ML estimates for known or invented materials:

We ran ML-r²SCAN+rVV10 on a (201)-oriented surface of monoclinic Sr3Si2Ag6GeS12 (space group Cc, #9) (from the bulk band edges) and found that its ionization potential is 4.96 eV. When a (150)-oriented surface of orthorhombic Ba6Mn5OS15 (space group C2221, #20) (from the bulk band edges) is calculated with ML-r²SCAN, the ionization potential is 4.85 eV. We ran ML-HSE on a (101)-oriented surface of orthorhombic Mn3V4ZnO15 (space group Cmcm, #63) (from the bulk band edges) and found that its ionization potential is 7.38 eV. We ran ML-r²SCAN+rVV10 on the (001) surface of Rb2Se5 (space group P212121) (from the bulk band edges) and found that its ionization potential is 4.35 eV. When a (0001)-oriented surface of rhombohedral Ca2ScCr3S8 (space group R-3m, #166) (from the bulk band edges) is calculated with ML-HSE, the ionization potential is 4.76 eV. When a (01-13)-oriented surface of trigonal SnS2 (space group P-3m1, #164) (from the bulk band edges) is calculated with ML-r²SCAN+rVV10, the ionization potential is 6.86 eV. When the (001) surface of CsAg7Co2O6 (space group P21) (from the bulk band edges) is calculated with ML-r²SCAN+U, the ionization potential is 3.65 eV. We ran ML-HSE on a (110)-oriented surface of monoclinic Ba2MoF8 (space group C2/m, #12) (from the bulk band edges) and found that its ionization potential is 5.81 eV. We ran ML-HSE on a (11-2)-oriented surface of monoclinic SrCrF5 (space group C2/c, #15) (from the bulk band edges) and found that its ionization potential is 8.05 eV. We ran ML-r²SCAN on the (11-1) surface of Ba2Zn(BO3)2 (space group C2/m) (from the bulk band edges) and found that its ionization potential is 5.30 eV. When a (100)-oriented surface of orthorhombic PNbO5 (space group Pnma, #62) (from the bulk band edges) is calculated with ML-r²SCAN, the ionization potential is 9.33 eV. We ran ML-HSE on a (10-14)-oriented surface of rhombohedral Ge4Bi2MoS14 (space group R3, #146) (from the bulk band edges) and found that its ionization potential is 6.54 eV.